Estimates, from a fitted model

For each compound: ML-estimated band gap [electron-volts]; ML-estimated volume per atom [Å³/atom]; ML-estimated bulk modulus [GPa]
DySiTe3 | 1.08 31.6 28
Ga0.98In0.02Sb | 0.67 28.6 56
PNa2I3O11 | 3.93 14.83 33
AgK2PS4 | 2.79 25.5 23
Co4In2EuSi4 (I-42m) | 0.22 15.73 130
NaGa0.97Sc0.03O2 | 4.63 13.19 74
PbSnEuS4 | 1.58 25.6 39
Li6PSe5F | 2.86 18.91 33
LiScTe2 | 1.16 25.8 36
FeLuS3 | 0.79 19.75 69
Cr0.44Sb1.56Te3 | 0.17 30.2 36
Be8K6O11 | 5.61 13.14 59
Cs2In3AgSe6 | 1.79 32.8 22
Ba3GeSb2S8 (Pnma) | 1.97 27.5 32
Ge3Yb0.1Bi2.9O10.5 | 3.64 14.76 65
CaC2S2N1.08As0.92 | 3.35 19.47 27
BiSbSe2.73S0.27 | 0.86 27.1 36
Ag2Se0.98O0.02 | 0.29 20.0 68
AlSnBS4 | 2.54 20.5 32
Pt3HgIn2Se4S6 | 1.21 21.5 49
Si0.8TeSn0.2 | 0.89 28.3 31
Y2MgSnO6 | 5.03 12.09 160
Ni(GeP)3 (P21) | 0.78 17.59 90
AuTaSe2O8 | 2.96 14.49 41
VCu2AuO6 | 1.82 12.66 69
Sr6Te3ZrO5 | 2.52 23.1 59
AsHO2 | 4.79 12.73 19
Br3C2H8MoO3 | 2.52 13.54 12
La0.2Y0.8H3 | 2.40 10.11 74
MnLu2MgO6 (P2_1/c) | 2.37 10.78 180
RbZn2GaBr2O3 | 5.12 22.9 30
Ni5B3O9Cl | 3.76 10.10 140